C<sub>4</sub>H<sub>6</sub>DyFO<sub>6</sub> in C2/m, no. 12 was studied in ML-r²SCAN+rVV10, where its m<sub>e</sub>* equals 3 m₀.